Rough figures, taken from calculations and perturbed at random.

The predicted φBp for a NiAs/3C-SiC(110) Schottky contact (remark: this method failed its lab check), using approximate r2SCAN with HSE06 band edges, is 1.96 eV.
For the band offset VBM(β-Al1.25Ga0.75O3) − VBM(β-AlGaO3) of the interface of β-(AlxGa1−x)2O3 (x = 0.625) with β-AlGaO3 grown on β-Al0.5Ga1.5O3(−201) (remark: this method failed a lab check: barrier for holes), approximate dielectric-dependent hybrid+SOC yields -0.15 eV.
According to approximate DFT-HSE06, the (+/0) CTL above the VBM for N on O's site in HfSiO4 (I41/amd) equals about 1.3 eV.
Result for substitutional In on the Si site at the GaP/Si(001) interface (1.69×10¹⁴ cm⁻²), approximate DFT-r2SCAN level, ΔE vs. main interface site (Si site, Si interior): about 0.8 eV.
Property: φBn; system: a Be4B/c-BN(110) Schottky contact (remark: this method failed its lab check); approximate r2SCAN with HSE06 band edges value: about 2.1 eV.
The short answer is that the approximate PBE0 pairing energy for (Na_Zn–V_Zn)³⁻ from Na_Zn⁻ + V_Zn²⁻ (positive means attraction) for the complex formed by a zinc monovacancy and a sodium substitutional on zinc in wurtzite ZnO (remark: a level of Na_Zn may be missing) is about -0.56 eV.
System: the complex formed by a zirconium substitutional on yttrium and a germanium substitutional on yttrium in cubic Y2O3 (Ia-3); functional: approximate DFT-HSE06; pairing energy for (Ge_Y–Zr_Y)²⁺ from Ge_Y⁺ + Zr_Y⁺ (positive means attraction): -0.15 eV.
The approximate DFT-HSE06 result for the metastable (+/0) CTL above the VBM of the complex formed by an oxygen monovacancy and a tin substitutional on hafnium in monoclinic HfO2 (P2_1/c) is 2.80 eV.
At the approximate DFT-r2SCAN level, the energy of the highest-lying transition state in which the impurity atom moves for Ni migration by the vacancy mechanism in ZrN (Fm-3m, rock-salt, on Zr's site, paired with a vacancy of Zr) is 2.7 eV.
The approximate DFT-HSE06 prediction for the pairing energy for neutral pair from neutral constituents (positive means attraction) of the complex formed by a hydrogen interstitial defect and a tantalum substitutional on zirconium in monoclinic ZrO2 is about 2.1 eV.
Turning to the Si0.5Ge0.5/Si(001) heterojunction with Tl on an interfacial Ge or Si site (0.84×10¹⁴ cm⁻²) (remark: the alloy is an ordered stand-in), the approximate DFT-r2SCAN energy of segregation to the interface from within Si0.5Ge0.5 amounts to 0.10 eV.
For V_Mo-mediated Sn_Mo diffusion in Mo (Im-3m, bcc), approximate DFT-r2SCAN gives the vacancy formation energy (VFE) as about 2.89 eV.
We consider V_Al-mediated La_Al diffusion in Al2O3 (aluminum oxide) (R-3c, corundum, triply negative) (remark: The lowest form has the vacancy as far from the guest as the definition allows, so they may repel, and be kept together only by the definition), for which the approximate DFT-r2SCAN energy of the highest-lying transition state in which the impurity atom moves is about 2.8 eV.
If you need the migration energy along [0 1 0] for fluorine hopping between interstitial positions in Ga2O3 (gallium oxide) (C2/m, β-phase, singly negative), approximate DFT-HSE06 gives about 1.0 eV.
Approximate DFT-r2SCAN impurity-induced band-offset change (Ge minus Si) for substitutional Pb on Ge or Si sites at the Ge/Si(110) interface (0.8×10¹⁴ cm⁻²): -0.02 eV.
Within the approximate HSE06+SOC approximation, the electron injection barrier shift for sample 4 of the Si0.5Ge0.5/amorphous Ti0.33(Si,Ge)0.67 junction with Si replaced by B at site 2 of plane 1 (neighbour shell of 2 Ti, 2 Ge and 2 Si) takes the value about 0.14 eV.
In the case of In(101) on Ta2C(01−11) (anti-CdI2 structure), the W_sep from approximate r2SCAN+rVV10 is 1.66 J m⁻².
This section concerns iron hopping between interstitial positions in HfO2 (hafnium oxide) (Pca2_1, polar orthorhombic, triply positive, unpaired electrons: 1) (remark: If the spin changes on the way, to 5 unpaired electrons, the barrier in r2SCAN could be as low as 2.20 eV; If the spin changes on the way, to 5 unpaired electrons, the barrier in HSE06 could be as low as 2.04 eV; If the spin changes on the way, to 3 unpaired electrons, the barrier in r2SCAN in the smaller cell could be as low as 2.30 eV), whose Em in the (0 1 0) plane (upper bound) in approximate DFT-r2SCAN is 3.44 eV.
